| Formula | Space group | Method | Remark | Result |
|---|---|---|---|---|
| Mg3MoO2N2 | P21/m | ML-r2SCAN | without LO-TO splitting | top optical phonon 739 cm-1 |
| a-Ti<sub>54</sub>P<sub>29</sub>B<sub>17</sub> | - | ML-r2SCAN | a learned potential made the glass | density 4.45 g/cm³ |